compound & space group & system & theory & remark & result \\
\hline
Ni(111) in contact with anti-anatase-structured Mo$_2$N(100) & - & - & ML-r2SCAN+rVV10 & this method failed a lab check & work of separation W$_{sep}$ 3.85 J m-2 \\
C$_6$H$_8$ZnClN$_2$ & P2$_1$/c, #14 & - & ML-r2SCAN+rVV10 & - & bulk elastic modulus 12.9 GPa \\
AlPd & Cmmm, #65 & Pd/Al site exchange, charge: 0 & ML-r2SCAN & - & antisite pair formation energy (nearby sites) 2.21 eV \\
CuZn(110) on Y2SiO5(−111) (X2 oxyorthosilicate structure) & - & - & ML-r2SCAN+rVV10 with HSE06 band edges & - & n-type Schottky barrier 2.94 eV \\
CuFe$_7$ & Cmc2$_1$, #36 & - & ML-r2SCAN & - & plasma frequency ω$_p$ 5.72 eV \\
interface of In$_{0.875}$Al$_{0.0625}$Ga$_{0.0625}$As with Hg$_{0.4375}$Zn$_{0.5625}$S$_{0.4375}$Se$_{0.4375}$Te$_{0.125}$ on GaAs(001) & - & - & ML-HSE06 + spin-orbit coupling & this method failed a lab check & barrier height for electrons going from the first layer to the second layer -0.12 eV \\
V(110) in contact with Si-terminated X1 oxyorthosilicate-structured La$_2$SiO$_5$(010) & - & - & ML-r2SCAN+rVV10 & this method failed a lab check & work of separation W$_{sep}$ 1.68 J m-2 \\
LuScAl$_2$O$_6$ & P2$_1$/m, #11 & - & ML-GW (G₀W₀@r2SCAN) & - & estimated bandgap energy 7.88 eV \\
Br dissolved in Pd at 550 K & - & - & ML-r2SCAN & - & free energy of grain boundary segregation -0.78 eV \\
Si3Mg on amorphous Al2O3 & - & - & ML-r2SCAN & a learned potential made the glass; this method failed a lab check & gate electrode EWF 3.56 eV \\
Co$_2$Pd$_2$Te & Fdd2, #43 & (210) surface plane & ML-r2SCAN & - & vacuum work function 4.50 eV \\
Rb2AgNbS4 & Fddd & - & ML-HSEsol & - & high-frequency dielectric constant ε$_∞$ 3.86 \\